Surrogate-model predictions

compound; system; functional; remark; result
rutile TiO2; Al on the Ti sublattice in the first coordination shell of C on the O sublattice; ML-predicted HSE06; shallow levels aren't counted; energy of the +5/+3 transition above the valence band top 2.13 eV
monoclinic HfO2; Al substituting for Hf next to an O interstitial; ML-HSE06; -; fixed-charge binding energy (q = -1) 0.63 eV
wurtzite GaN; S substituting for N beside Re replacing a Ga atom; ML-HSE06; -; fixed-charge binding energy (q = 0) 0.99 eV
zinc-blende SiC; 1NN complex of O on the Si sublattice with B occupying one C site; surrogate HSE06; shallow levels aren't counted; transition level above valence band (0/-1) 1.94 eV